1. AcIn$_8$ (I4/mmm, #139): ML-r²SCAN longitudinal acoustic velocity 2.66 km s⁻¹
2. Y$_2$Au$_2$Ag (P4/mbm, #127): ML-r2SCAN+rVV10 longitudinal acoustic velocity 3.52 km s⁻¹